Machine-learning estimates, not calculations

wurtzite GaN (space group P63mc), complex of substitutional F on the N site and Y substituting for Ga at nearest-neighbour separation
functional: estimated HSE06
binding energy (positive if they attract) (Fermi level at the conduction band's bottom): 0.8 eV

4H-SiC, vacancy on the C sublattice paired with F on the Si sublattice at nearest-neighbour distance
functional: ML-predicted HSE06
binding energy for F_Si(-1) + v_C(0) → F_Si–v_C(-1): 3.91 eV

m-HfO2, B on the Hf sublattice and one Sn atom in place of a host Hf atom side by side
functional: ML-predicted HSE06
binding energy (attraction positive) for B_Hf(+2) + Sn_Hf(0) → B_Hf–Sn_Hf(+2): 0.4 eV

Si2N2O (space group Cmc21), I at a site normally held by O with one Li atom in place of a host Si atom as its nearest neighbour
functional: ML-estimated HSE06
pair binding energy (I_O(+1) + Li_Si(0) → I_O–Li_Si(+1)): 4.23 eV

zinc-blende InP (space group F-43m), N-on-P substitution and a single In vacancy on neighbouring sites
functional: ML-estimated HSE06
binding energy of the complex formed via N_P(0) + v_In(-1) → N_P–v_In(-1): 0.39 eV

zinc-blende CdTe, 1NN complex of substitutional Al on the Cd site with C on the Te sublattice
functional: estimated HSE06
binding energy (positive if they attract) (between neutral defects): 1.4 eV

α-quartz SiO2, P on the Si site beside Be on the Si site
functional: surrogate HSE06
binding energy (attraction positive) for Be_Si(0) + P_Si(+1) → Be_Si–P_Si(+1): 0.58 eV

w-AlN, interstitial nitrogen beside a Co_i interstitial
functional: ML-predicted HSE06
binding energy associated with Co_i(+1) + N_i(+1) → Co_i–N_i(+2): 0.54 eV

zinc-blende GaAs, single Li interstitial next to Se occupying one As site
functional: surrogate HSE06
binding energy (positive if they attract) (Se_As(+1) + Li_i(+1) → Se_As–Li_i(+2)): -0.42 eV

β-Ga2O3 (space group C2/m), complex of K replacing a Ga atom and Zn at a Ga site
functional: surrogate HSE06
binding energy of the complex formed via K_Ga(+1) + Zn_Ga(0) → K_Ga–Zn_Ga(+1): 0.87 eV

monoclinic ZrO2 (space group P21/c), one Zn atom in place of a host Zr atom with Ca at a site normally held by Zr as its nearest neighbour
functional: surrogate HSE06
binding energy (positive if they attract) (Ca_Zr(-2) + Zn_Zr(-2) → Ca_Zr–Zn_Zr(-4)): -0.5 eV

Hf0.5Zr0.5O2 in hafnia's polar orthorhombic form, with Hf and Zr in alternate (001) planes, vacancy left by a missing Hf atom next to an interstitial Na atom
functional: ML-estimated HSE06
neutral binding energy: 5.71 eV